Estimated by a model fitted to DFT

Formula  System  Method  Remark  +4/+2 level relative to the VBM [eV]
monoclinic HfO2  Br_O-Na_i pair  surrogate HSE06  shallow levels aren't counted  0.61